Learned estimates of DFT results for known or invented materials (not first-principles results)

We ran ML-r2SCAN on ordered Ca0.5Sr1.5Ge (Pmc2_1, No. 26) and found that its double refraction is 0.087.